Estimates, from a fitted model

Columns: ML-estimated formation enthalpy [eV/at.]; ML-estimated incompressibility [GPa]
FeBr₃H₁₂O₆: -0.99 20
Si₂Ag: 0.09 90
SnTe₂: -0.21 29
Ti₄Au (P6₃/mmc): -0.23 130
Fe₂VY: -0.06 110
CsC: -0.02 15
Na₂Sr₂Nb₈O₂₃: -2.93 140
Sc₂Tl: -0.46 74
Nd₂Ga₈O₁₅: -2.58 140
MgSi₂ (Fd-3m): -0.01 64
Cd₃B₂S₆ (Cc): -0.63 39
LiScGePd3: -0.79 130
Na₂CoS₂: -1.01 35
TiPt₂Ga: -0.76 190
Hg3Sb2: 0.03 38
Cd₂As₆: -0.04 49
ZnCrBr₃O₇: -0.81 22
Y2SeO2: -3.57 110
Cl₄VPd₅: -0.67 63
TiN₁.₀₇₆₇Cl₀.₀₃₃₃O₀.₁: -1.79 270
KReS4 (I41/a): -0.66 16
CaTe₆ (Fddd): -0.44 25
Cl₃I₆ScSn₃: -0.98 18
YBrO (R-3m): -3.32 40